Properties predicted by machine learning for known or invented materials:

When tetragonal As4Te2Se4 in P-4c2 is calculated with ML-r²SCAN+rVV10, the V/N is 26.2 A^3/atom.